Calculated results with some random noise added

approximate hybrid DFT (HSE06) predicts that an O–Te defect pair (O_P–Te_P) in zinc-blende gallium monophosphide (remark: the host may rearrange around O_P–Te_P(0)) has a charge-state transition level (2+/0) under the CBM of 1.42 eV.
approximate hybrid DFT (HSE06) predicts that a Hf–N defect pair (Hf_Si–N_O) in low quartz (silicon(IV) oxide) (remark: the host may rearrange around Hf_Si–N_O(+4); Hf_Si–N_O(+4) may not be converged) has a binding energy of the complex (energy cost of separating the pair) for Hf_Si^{×} + N_O^{•} + 3 h⁺ -> (Hf_Si-N_O)^{••••} of 1.78 eV.
approximate hybrid DFT (HSE06) gives an As–Ga defect pair (As_Si–Ga_Si) in zinc-blende SiGe (F-43m, #216) (ordered alloy) (remark: As_Si–Ga_Si(0) can rearrange into a lower defect) a binding energy of the complex (energy cost of separating the pair) for Fermi energy at mid-gap of 0.43 eV.
approximate hybrid DFT (HSE06) gives Br migration by the interstitial mechanism in YF3 (Pnma) (orthorhombic, charge -1) a migration barrier in the (1 0 0) plane of 1.26 eV.
approximate hybrid DFT (HSE06) predicts that Si on Hf's site next to Ta on Hf's site in monoclinic HfO2 (P21/c) has a binding energy of the complex (energy cost of separating the pair) for neutral pair from neutral constituents of 0.63 eV.
approximate hybrid DFT (HSE06) predicts that a Zn–vacancy defect pair (Zn_Ga–V_As) in CuAu-I ordered InGaAs2 (P-4m2, #115) (ordered alloy) has a binding energy of the complex (energy cost of separating the pair) for Fermi energy at mid-gap of 0.8 eV.
approximate hybrid DFT (HSE06) predicts that a Be–Si defect pair (Be_Ga–Si_Ga) in zinc-blende gallium monoarsenide (F-43m, #216) has a binding energy of the complex (energy cost of separating the pair) for Be_Ga′ + Si_Ga^{•} -> (Be_Ga-Si_Ga)^{×} of 0.18 eV.
approximate hybrid DFT (HSE06) predicts that La interstitial migration in fluorite-type calcium difluoride (triply positive) has a 3D migration energy barrier E_m of 3.46 eV.